Estimates for ideal, clean interfaces

compound; theory; remark; work of separation per unit area [J m⁻²]
P63/mmc Pm(0001) on C2/m Nb6C5(11-1); estimated r2SCAN+rVV10; -; 3.2
film of hexagonal PdTe (0001) on orthorhombic WTe2 (001); estimated r2SCAN+rVV10; -; 0.9
film of monoclinic Bi2In4S9 (100) on tetragonal CsAgO (110); estimated r2SCAN+rVV10; -; 0.4
film of cubic CoSi (110) on trigonal Te (10-10); estimated r2SCAN+rVV10; this method failed a lab check: work of separation; 1.2